Surrogate-model predictions

wurtzite ZnO (space group P63mc), Hf at a site normally held by Zn and the Sn-on-Zn substitution side by side by surrogate HSE06 (remark: shallow levels aren't counted) → (+4/+3) level measured from the valence band maximum 1.57 eV
anatase (TiO2), substitutional Si on the Ti site adjacent to interstitial N by surrogate HSE06 (remark: shallow levels aren't counted) → transition level for +3/+2 relative to the VBM 1.82 eV
bixbyite In2O3, complex of N at an O site and interstitial Cu by ML-HSE06 (remark: shallow levels aren't counted) → thermodynamic charge transition level (+6/+4) from the valence band 0.42 eV
monoclinic HfO2 (space group P21/c), O vacancy next to an extra, interstitial Fe atom by ML-predicted HSE06 (remark: shallow levels aren't counted) → thermodynamic +3/+2 level above the valence band 2.75 eV
monoclinic ZrO2, one La atom in place of a host Zr atom with one Re atom in place of a host Zr atom as its nearest neighbour by ML-predicted HSE06 (remark: shallow levels aren't counted) → ε(-2/-3) − E_V 4.99 eV
θ-Al2O3, P occupying one Al site in the first coordination shell of an extra Ni atom between lattice sites by estimated HSE06 (remark: shallow levels aren't counted) → location of ε(+3/+2) above the valence band edge 2.06 eV
cubic TeZn, complex formed by a vanadium interstitial and hafnium incorporated on the zinc sublattice by ML-DFT-HSE06 (remark: shallow levels aren't counted) → transition level above valence band (+3/+2) 0.95 eV
Cu2O (space group Pn-3m), Mo on Cu's site next to Sn on Cu's site by ML-HSE06 (remark: shallow levels aren't counted) → E(+1/0) − E_VBM 1.2 eV
wurtzite AlN, complex formed by a S-on-N substitution and vanadium at an interstitial site by ML-estimated HSE06 (remark: shallow levels aren't counted) → transition level above valence band (+4/+3) 1.17 eV
β-Ga2O3 (space group C2/m), nickel atom at an interstitial site beside lithium replacing a gallium atom by ML-predicted HSE06 (remark: shallow levels aren't counted) → ε(0/-1) above the valence band maximum 3.65 eV
zinc-blende GaSb, P-on-Sb substitution with Br occupying one Sb site as its nearest neighbour by surrogate HSE06 (remark: shallow levels aren't counted) → transition level above valence band (+2/+1) 0.35 eV
diamond (C), complex of substitutional Zn on the C site and the Sn-on-C substitution at nearest-neighbour separation by ML-HSE06 (remark: shallow levels aren't counted) → ε(-1/-2) referenced to the valence band edge 4.85 eV
bulk 2H-MoS2, Li on Mo's site next to interstitial Li by ML-HSE06 (remark: shallow levels aren't counted) → thermodynamic charge transition level (-1/-2) from the valence band 0.49 eV
4H-SiC (space group P63mc), substitutional zinc on the carbon sublattice next to a carbon vacancy by ML-estimated HSE06 (remark: shallow levels aren't counted) → ε(0/-1) − E_V 2.31 eV
zinc-blende BAs, interstitial Li in the first coordination shell of a single Ba atom replacing B by ML-HSE06 (remark: shallow levels aren't counted) → ε(+2/+1) − E_V 0.17 eV
α-quartz SiO2, Lu at a Si site paired with Mg replacing a Si atom by estimated HSE06 (remark: shallow levels aren't counted) → location of ε(0/-1) above the valence band edge 2.56 eV
rhombohedral LaAlO3, Co at an interstitial site next to substitutional Ag on the Al site by ML-predicted HSE06 (remark: shallow levels aren't counted) → 0/-1 level relative to the VBM 2.95 eV
sinoite (Si2N2O), F substituting for O next to a single Li interstitial by ML-HSE06 (remark: shallow levels aren't counted) → location of ε(+2/0) above the valence band edge 2.69 eV
IGZO (space group P2/m, no. 10), complex of vanadium in an interstitial position and barium on the gallium site, alloy in an ordered configuration by ML-predicted hybrid DFT (HSE06) (remark: shallow levels aren't counted) → (+1/+2) CTL above the VBM 2.26 eV
zinc-blende InP (space group F-43m), one La atom in place of a host In atom with Ta occupying one In site as its nearest neighbour by ML-HSE06 (remark: shallow levels aren't counted) → +1/0 ionization level above the VBM 1.19 eV
CuAu-type InGaAs2, B on the Ga sublattice in the first coordination shell of substitutional Cl on the As site, an ordered alloy by ML-estimated HSE06 (remark: shallow levels aren't counted) → +2/0 level, VBM-referenced 0.49 eV
hexagonal La2O3, complex of Zr occupying one La site and a single In atom replacing La at nearest-neighbour separation by estimated HSE06 (remark: shallow levels aren't counted) → (-1/-2) level measured from the valence band maximum 4.92 eV
cubic BN, extra Cu atom between lattice sites adjacent to the Nb-on-B substitution by ML-predicted HSE06 (remark: shallow levels aren't counted) → transition level for 0/-1 relative to the VBM 4.6 eV
bixbyite Sc2O3, As on Sc's site next to Sn on Sc's site by estimated HSE06 (remark: shallow levels aren't counted) → position of the -1/-3 level above the VBM 4.68 eV